# A fitted model's guesses for real and hypothetical materials (not calculations)

formula  symmetry  system  theory  formation energy [eV]
Al8Cd5Hg2As8Se7  No. 2  neutral selenium monovacancy, at the Se-rich extreme  ML-DFT (r2SCAN)  2.40
Hf2GeN4  Imma  neutral N vacancy, N-rich  ML-DFT (r2SCAN)  2.01
CrGa4Ge  No. 8  neutral germanium monovacancy, at the Ge-rich extreme  ML-DFT (r2SCAN)  0.66
dimolybdenum trioxide (Mo2O3)  No. 167  neutral molybdenum monovacancy, at the Mo-rich extreme  ML-r²SCAN+U  2.81
Ti8SiO4  No. 115  neutral oxygen monovacancy, at the O-rich extreme  ML-DFT (r2SCAN)  5.26
HfNiPt2  No. 123  neutral platinum monovacancy, at the Pt-rich extreme  ML-DFT (r2SCAN)  2.69
MnNi2  No. 141  neutral manganese monovacancy, at the Mn-rich extreme  ML-DFT (r2SCAN)  2.37
AgZn6InS8  P-42m  neutral Ag vacancy, Ag-rich  ML-r²SCAN+rVV10  1.01
Ni5Zn4  No. 139  neutral nickel monovacancy, at the Ni-rich extreme  ML-DFT (r2SCAN)  0.84
CaLaYPo4  No. 8  neutral calcium monovacancy, at the Ca-rich extreme  ML-r²SCAN+rVV10  4.60
Ba3CaRu2O9  No. 164  neutral ruthenium monovacancy, at the Ru-rich extreme  ML-DFT (r2SCAN)  7.69
KTlGeS3  No. 12  neutral sulfur monovacancy, at the S-rich extreme  ML-DFT (r2SCAN)  1.45
gallium sesquioxide (Ga2O3)  No. 12  neutral oxygen monovacancy, at the O-rich extreme  ML-DFT (r2SCAN)  4.57
SrZr2Pt2  No. 139  neutral zirconium monovacancy, at the Zr-rich extreme  ML-DFT (r2SCAN)  2.58
NaAg3Se2  No. 72  neutral selenium monovacancy, at the Se-rich extreme  ML-DFT (r2SCAN)  1.90
ZnMnO2  No. 156  neutral oxygen monovacancy, at the O-rich extreme  ML-DFT (r2SCAN)  4.19
Ir2MnGa  Fm-3m  neutral Mn vacancy, Mn-rich  ML-DFT (r2SCAN)  1.82
Sc2TiPtSi2O10  No. 13  neutral oxygen monovacancy, at the O-rich extreme  ML-DFT (r2SCAN)  4.20
Zr4MnGa3  No. 25  neutral manganese monovacancy, at the Mn-rich extreme  ML-DFT-PBEsol  1.49
KInSe2  No. 15  neutral selenium monovacancy, at the Se-rich extreme  ML-r²SCAN+rVV10  2.19
CeIn2Bi  No. 123  neutral indium monovacancy, at the In-rich extreme  ML-DFT (r2SCAN)  0.86
Ir5Pt  No. 123  neutral platinum monovacancy, at the Pt-rich extreme  ML-DFT (r2SCAN)  1.46
Ga2GeO5  No. 58  neutral germanium monovacancy, at the Ge-rich extreme  ML-DFT (r2SCAN)  9.63
SrNiP  No. 194  neutral strontium monovacancy, at the Sr-rich extreme  ML-DFT (r2SCAN)  3.64